Surrogate-model predictions for possibly hypothetical materials

ML-DD-RSH-CAM run on Ba3ZnO4 (space group Cmmm), Ho on Ba's site (remark: further charges may be stable; 4f levels left out) finished: transition level above valence band (+1/0) = 4.17 eV
ML-DD-RSH-CAM run on H2 N2 O8 S1 Si4 (space group I-42m, tetragonal), oxygen-site vacancy (remark: further charges may be stable) finished: transition level above valence band (+1/0) = 3.09 eV
ML-r2SCAN with HSE06 band edges run on Mo4 O16 Rb4 Th1 (space group C2/c, monoclinic), manganese-on-thorium substitution (remark: further charges may be stable) finished: transition level above valence band (+1/0) = 1.18 eV
ML-DFT-HSE06 run on La1 P1 S1 (space group Pnma, orthorhombic), nitrogen-on-sulfur substitution (remark: further charges may be stable) finished: transition level above valence band (+1/0) = 0.20 eV